# Values estimated by a neural network for materials that may not exist (not calculations)

formula; method; electron barrier [eV]
NiAl(110)/rutile-structured SiO2(100); ML-r2SCAN+rVV10 with HSE06 band edges; 2.63
Zn(0001)/Ta2O5(111); ML-r2SCAN+rVV10 with HSE06 band edges; 0.82
Ni(111)/Mg2SiO4(100); ML-r2SCAN+rVV10 with HSE06 band edges; 3.57
Zn(0001)/YF3(001); ML-r2SCAN+rVV10 with HSE06 band edges; 4.16
Sn(100) on CuAlO2(01−12) (delafossite structure); ML-r2SCAN+rVV10 with HSE06 band edges; 1.56
Al3Sc(111)/anatase-structured TiO2(101); ML-r2SCAN+rVV10 with HSE06 band edges; 0.04
W(110)/SnO2(101); ML-r2SCAN+rVV10 with HSE06 band edges; -0.28
Zn(0001)/Sc2O3(110); ML-r2SCAN+rVV10 with HSE06 band edges; 2.10
Hf(0001)/BaO(001); ML-r2SCAN+rVV10 with HSE06 band edges; -0.07
NiAl(110) on PbWO4(101) (scheelite structure); ML-r2SCAN+rVV10 with HSE06 band edges; 1.74
Rh(001) on C(001) (diamond structure); ML-r2SCAN+rVV10 with HSE06 band edges; 4.46
TiN(001) on YTaO4(−111) (M′-fergusonite structure); ML-r2SCAN+rVV10 with HSE06 band edges; 1.08
Rh(001)/PbF2(110); ML-r2SCAN+rVV10 with HSE06 band edges; 2.70
Mo(110)/Pb-terminated PbTiO3(100); ML-r2SCAN+rVV10 with HSE06 band edges; 0.69
Pt3Sn(111)/HfGeO4(001); ML-r2SCAN+rVV10 with HSE06 band edges; 2.15
Al(111)/baddeleyite-structured ZrO2(111); ML-r2SCAN+rVV10 with HSE06 band edges; 0.95
Ni(001)/Si2N2O(110); ML-r2SCAN+rVV10 with HSE06 band edges; 4.16
Co(0001)/CaF2(111); ML-r2SCAN+rVV10 with HSE06 band edges; 3.79
Pb(111)/YF3(001); ML-r2SCAN+rVV10 with HSE06 band edges; 4.16
TiN(001)/ZnWO4(010); ML-r2SCAN+rVV10 with HSE06 band edges; 0.16
Al3Sc(111) on LaGaO3(010) (orthorhombic perovskite structure); ML-r2SCAN+rVV10 with HSE06 band edges; 1.99
Re(0001)/SrMoO4(001); ML-r2SCAN+rVV10 with HSE06 band edges; 0.97
Mg(0001)/BaF2(111); ML-r2SCAN+rVV10 with HSE06 band edges; 2.07
TiN(001)/LaScO3(010); ML-r2SCAN+rVV10 with HSE06 band edges; 2.09